Compound, Method, Remark, ΦBn [eV]
ZrB2/F-terminated diamond(110), ML-r2SCAN with HSE06 band edges, this method failed a lab check, 1.17